Estimates from a network trained on simulations for materials that may not exist:

1. chromium cobalt germanide Cr2Co3Ge2 [R3m]: ML-r2SCAN Js 0.632 T